# Properties predicted by machine learning for known or invented materials

formula & space group & theory & interband ε2 (0.75 eV) \\
\hline
MgZr2Zn & R-3m & ML-DFT-r2SCAN & 40 \\